Estimated by a model fitted to DFT

{"compound": "TiNiSn(100) on As2Se3(010)", "method": "ML-predicted r2SCAN+rVV10", "W_sep [J m-2]": 1.5}
{"compound": "CuSe2(101) on TmTl(110)", "method": "ML-predicted r2SCAN+rVV10", "W_sep [J m-2]": 2.21}
{"compound": "LaMg(110) on Ti5Se4(100)", "method": "ML-predicted r2SCAN+rVV10", "W_sep [J m-2]": 1.23}
{"compound": "SnF4(001) on CsF(110)", "method": "ML-predicted r2SCAN+rVV10", "W_sep [J m-2]": 0.26}
{"compound": "Pd(111) on MgF2(100)", "method": "ML-predicted r2SCAN+rVV10", "remark": "this method failed a lab check: work of separation", "W_sep [J m-2]": 0.46}
{"compound": "Al(001) on ZnTiO3(10−14) (ilmenite structure)", "method": "ML-predicted r2SCAN+rVV10", "remark": "this method failed a lab check: a work of adhesion's change between two substrates", "W_sep [J m-2]": 1.42}
{"compound": "Fm-3m Th(100) on P42/mnm TaO2(100)", "method": "ML-predicted r2SCAN+rVV10", "W_sep [J m-2]": 2.1}
{"compound": "Pnma Ni3B(001) on C2/m ZnV2O6(001)", "method": "ML-predicted r2SCAN+rVV10", "remark": "this method failed a lab check: work of separation", "W_sep [J m-2]": 1.65}
{"compound": "HgPo(100) on VTc(110)", "method": "ML-predicted r2SCAN+rVV10", "W_sep [J m-2]": 2.54}
{"compound": "ScSi(001) on NbGa3(001)", "method": "ML-predicted r2SCAN+rVV10", "W_sep [J m-2]": 2.48}
{"compound": "NbTe2(10-1) on ThN(100)", "method": "ML-predicted r2SCAN+rVV10", "W_sep [J m-2]": 1.21}
{"compound": "Pm-3m TmTl(110) on P4/mmm TaRu(110)", "method": "ML-predicted r2SCAN+rVV10", "W_sep [J m-2]": 3.21}